Estimated by a model fitted to DFT

* hexagonal ZrB₂(10-11) deposited on body-centered cubic Mo(111): estimated r2SCAN+rVV10 work of separation 3.9 J/m²
* Pm-3m Pd3Sn(111) on R-3 La4Ti3O12(0001): estimated r2SCAN+rVV10 (remark: this method failed a lab check: work of separation) work of separation 1 J/m²
* Immm Nb3B4(001) on Pm-3m CsBr(110): estimated r2SCAN+rVV10 (remark: this method failed a lab check: work of separation) work of separation 0.6 J/m²
* hexagonal Re(10-11) deposited on sillenite-type Bi₁₂SiO₂₀(110): estimated r2SCAN+rVV10 (remark: this method failed a lab check: work of separation) work of separation 2.1 J/m²
* hexagonal CuS(0001) deposited on tetragonal HfH₂(112): estimated r2SCAN+rVV10 work of separation 2.6 J/m²
* tetragonal CoPt(100) deposited on CsCl-type HoRh(110): estimated r2SCAN+rVV10 work of separation 4 J/m²
* 1T-PtTe₂(0001) deposited on hexagonal Ta₂GaC(0001): estimated r2SCAN+rVV10 work of separation 2.2 J/m²
* orthorhombic WP₂(010) deposited on orthorhombic Nb₂B₃(010): estimated r2SCAN+rVV10 work of separation 3.4 J/m²